# Learned estimates of DFT results for known or invented materials

When an In atom occupying a Cd lattice site (In<sub>Cd</sub>) in orthorhombic Cu<sub>2</sub>CdGeS<sub>2</sub>Se<sub>2</sub> (space group Fmm2, #42) is calculated with ML-r2SCAN+rVV10 with HSE06 band edges (remark: further charges may be stable), the transition level above valence band (+1/0) is 1.22 eV.

When H in an interstitial position (H<sub>i</sub>) in tetragonal NaAg<sub>5</sub>Te<sub>3</sub> (space group P4<sub>2</sub>/mnm, #136) is calculated with ML-HSE06 hybrid DFT (remark: further charges may be stable), the transition level above valence band (+1/0) is 0.41 eV.

We ran ML-r2SCAN with HSE06 band edges on a P atom occupying a Si lattice site (P<sub>Si</sub>) in tetragonal CaMg<sub>3</sub>SiN<sub>4</sub> (space group I4<sub>1</sub>/a, #88) (remark: further charges may be stable) and found that its transition level above valence band (+1/0) is 3.51 eV.

We ran ML-DD-RSH-CAM on Dy on Ru's site in ZrRuF8 (space group C2/c) (remark: further charges may be stable; 4f levels left out) and found that its transition level above valence band (+1/0) is 2.25 eV.

We ran ML-r2SCAN with HSE06 band edges on Nb on Cu's site in BaCuSeF (space group P4/nmm) (remark: further charges may be stable) and found that its transition level above valence band (+1/0) is 1.17 eV.

When a N-on-Ga antisite defect (N<sub>Ga</sub>) in monoclinic FeGa<sub>7</sub>N<sub>8</sub> (space group Cm, #8) is calculated with ML-r2SCAN with HSE06 band edges (remark: further charges may be stable), the transition level above valence band (+1/0) is 1.58 eV.

When a Br atom occupying an O lattice site (Br<sub>O</sub>) in orthorhombic P<sub>2</sub>O<sub>5</sub> (space group P2<sub>1</sub>2<sub>1</sub>2<sub>1</sub>, #19) is calculated with ML-HSE06 hybrid DFT (remark: further charges may be stable), the transition level above valence band (+1/0) is 4.55 eV.

When a Cr atom occupying a Ta lattice site (Cr<sub>Ta</sub>) in monoclinic RbTaO<sub>3</sub> (space group C2/m, #12) is calculated with ML-HSE06 hybrid DFT (remark: further charges may be stable), the transition level above valence band (+1/0) is 1.26 eV.

We ran ML-r2SCAN with HSE06 band edges on a Mn atom occupying a Zn lattice site (Mn<sub>Zn</sub>) in trigonal Sr<sub>2</sub>Zn<sub>2</sub>O<sub>2</sub>SeS (space group P3m1, #156) (remark: further charges may be stable) and found that its transition level above valence band (+1/0) is 0.66 eV.

When a F atom occupying a Te lattice site (F<sub>Te</sub>) in tetragonal Ga<sub>2</sub>TeS<sub>2</sub> (space group I4<sub>1</sub>md, #109) is calculated with ML-HSE06 hybrid DFT (remark: further charges may be stable), the transition level above valence band (+1/0) is 1.40 eV.

We ran ML-HSE06 hybrid DFT on a S-on-Cd antisite defect (S<sub>Cd</sub>) in orthorhombic ZnCdS<sub>2</sub> (space group Pna2<sub>1</sub>, #33) (remark: further charges may be stable) and found that its transition level above valence band (+1/0) is 0.74 eV.

We ran ML-r2SCAN with HSE06 band edges on H in an interstitial position (H<sub>i</sub>) in tetragonal Hg<sub>2</sub>CdZnS<sub>4</sub> (space group I-42m, #121) (remark: further charges may be stable) and found that its transition level above valence band (+1/0) is 1.36 eV.

We ran ML-HSE06 hybrid DFT on a Se atom occupying an O lattice site (Se<sub>O</sub>) in rhombohedral LiNbO<sub>2</sub> (space group R3m, #160) (remark: further charges may be stable) and found that its transition level above valence band (+1/0) is 0.01 eV.

We ran ML-HSE06 hybrid DFT on Nb on Zr's site in SrZrV2O8 (space group I-4m2) (remark: further charges may be stable) and found that its transition level above valence band (+1/0) is 3.14 eV.

When the Si self-interstitial (Si<sub>i</sub>) in trigonal Ge<sub>2</sub>Si<sub>4</sub>As (space group P-3m1, #164) is calculated with ML-HSE06 hybrid DFT (remark: further charges may be stable), the transition level above valence band (+1/0) is 0.35 eV.

We ran ML-r2SCAN with HSE06 band edges on the N vacancy (V<sub>N</sub>) in orthorhombic Ti<sub>2</sub>(CN<sub>2</sub>)N<sub>2</sub> (space group Pbca, #61) (remark: further charges may be stable) and found that its transition level above valence band (+1/0) is 2.11 eV.

We ran ML-HSE06 hybrid DFT on a La atom occupying a Ca lattice site (La<sub>Ca</sub>) in orthorhombic Ba<sub>2</sub>CaBi<sub>2</sub> (space group Cmc2<sub>1</sub>, #36) (remark: further charges may be stable) and found that its transition level above valence band (+1/0) is 1.36 eV.

When the O vacancy (V<sub>O</sub>) in monoclinic La<sub>5</sub>O<sub>2</sub>NS<sub>4</sub> (space group C2/m, #12) is calculated with ML-HSE06 hybrid DFT (remark: further charges may be stable), the transition level above valence band (+1/0) is 2.15 eV.

We ran ML-HSE06 hybrid DFT on an In atom occupying a Ga lattice site (In<sub>Ga</sub>) in triclinic Ga<sub>7</sub>AlO<sub>12</sub> (space group P-1, #2) (remark: further charges may be stable) and found that its transition level above valence band (+1/0) is 0.54 eV.

When a Cl atom occupying an O lattice site (Cl<sub>O</sub>) in cubic Y<sub>2</sub>MgPtO<sub>6</sub> (space group F23, #196) is calculated with ML-r2SCAN with HSE06 band edges (remark: further charges may be stable), the transition level above valence band (+1/0) is 2.34 eV.

When interstitial S in LiInTeS (space group Cc) is calculated with ML-DD-RSH-CAM (remark: further charges may be stable), the transition level above valence band (+1/0) is 0.58 eV.

When interstitial Sm in LiSm2OsO6 (space group P21/c) is calculated with ML-DD-RSH-CAM (remark: further charges may be stable; 4f levels left out), the transition level above valence band (+1/0) is 2.92 eV.

When substitutional Se (Se<sub>Si</sub>) in cubic Si (space group Fd-3m, #227) is calculated with ML-DD-RSH-CAM (remark: further charges may be stable), the transition level above valence band (+1/0) is 0.87 eV.

When Ga on Ti's site in PbTiO3 (space group I4/m) is calculated with ML-HSE06 hybrid DFT (remark: further charges may be stable), the transition level above valence band (+1/0) is 0.49 eV.